crystal & space group & theory & remark & highest zone-center phonon [cm⁻¹] \\
\hline
Ti2Cr3Si & P63/mmc & ML-r²SCAN & without LO-TO splitting & 438 \\
CuSc5S8 & F-43m & ML-r²SCAN & without LO-TO splitting & 376 \\